Wherever a method is named below, the value is a machine-learned estimate of what it would give, not a calculation or measurement. Some random noise has been added.

The separation energy per unit area (after relaxation, impurity kept on the side that minimizes the energy) for silver(111)/molybdenum disilicide-type molybdenum disilicide (001) with O at a coverage of 1/2 ML between film and substrate (remark: this method has passed no lab check, and failed one on pairs that react), according to ML-predicted r²SCAN+rVV10, is 0.6 J/m^2.
For the binding energy of the complex (neutral pair from neutral constituents, energy cost of separating the pair) of Cd on Si's site next to interstitial Sc in diamond cubic Si (Fd-3m), ML-predicted HSE06 yields about 2.12 eV.
Result for the complex formed by a substitutional La atom and a substitutional F atom in germanium (Ge), ML-predicted HSE06 level, E_bind (positive = bound) for neutral pair from neutral constituents: 3.0 eV.
Within the ML-predicted r²SCAN+rVV10 approximation, the work of separation after relaxation for zinc(0001) deposited over 7.2 H atoms per square nanometre on silica(100) (rutile type) (remark: this method failed a lab check: a work of adhesion's change between two substrates) takes the value 0.5 J/m^2.
With the ML-predicted HSE06 functional, the defect-defect binding energy for the nearest-neighbour configuration of the Ru adatom and substitutional Si on the S site in single-layer molybdenum disulfide (remark: all defects neutral) works out to about 2.5 eV.
The relaxed work of separation obtained with ML-predicted r2SCAN for a layer of indium(101) on a substrate of B-terminated aluminium diboride-type vanadium diboride (0001) with P at 0.86 monolayer coverage sandwiched between them (remark: not checked against measurements) is 0.6 J/m^2.
As for an overlayer of nickel(111) on gallium oxide (0001) (corundum type) with an amount of B equivalent to 0.46 ML at the buried interface (remark: this method failed a lab check: a work of adhesion's change between two substrates), the work of adhesion (energy per area to part the interface into relaxed surfaces, leaving the impurity where the energy is lower) with ML-predicted r²SCAN+rVV10 comes out at 3.2 J/m^2.
What does ML-predicted HSE06 give for the binding energy (positive if they attract) (between neutral defects) of a nearest-neighbor V_Mg–Cl_O pair in B1 MgO? about 5.6 eV.
If you need the energy of segregation (dopant at the optimal interface site minus dopant in the semiconductor) for the Zn interstitial in the interfacial region of Sc2Pt/silicon(110) (remark: an idealized interface), ML-predicted r2SCAN gives -1.73 eV.
For the interface between CuPd(110) and rutile-type ruthenium dioxide (100) containing 13.4 atoms/nm² of C (remark: not checked against measurements), the relaxed work of separation (cost per unit area of detaching the film, with the impurity on the more favourable face) at the ML-predicted r2SCAN level of theory is 0.75 J/m^2.
For the interfacial work of separation (both surfaces relaxed, impurity retained by the one that binds it more strongly) of an overlayer of strontium(111) on TiAl-terminated antiperovskite-type Ti3AlC(001) with S impurities at 4.3e14 cm⁻² at the buried interface (remark: not checked against measurements), ML-predicted r2SCAN yields 0.59 J/m^2.
Using ML-predicted HSE06, we find that the pairing energy for neutral defects (energy released on pairing) for a complex of a N-on-Si substitution and an As-on-Ge substitution (N_Si–As_Ge) in zinc-blende SiGe (an ordered alloy) is 1.5 eV.
Method: ML-predicted HSE06; property: pair binding energy (energy of the isolated neutral defects minus that of the neutral pair); structure: single-layer tungsten diselenide with one Si atom in place of a host Se atom sitting right next to the Zr adatom; value: about 1.9 eV.
Note on a vacant site bordered by three Te and one N in substitutional positions in diamond cubic silicon (Fd-3m): total association energy (energy released when the vacancy and all dopants come together, all species neutral) with ML-predicted HSE06 is about 11.0 eV.
Our ML-predicted HSE06 estimate of the binding energy (positive if they attract) (between neutral defects) for a pair made of substitutional B and substitutional C in diamond-cubic Ge is about -0.39 eV.
The ML-predicted HSE06 number for the binding energy of single-layer tungsten diselenide with an extra Sc atom on the monolayer sitting right next to the Zn_W substitutional defect (remark: all defects neutral) is about 4.41 eV.
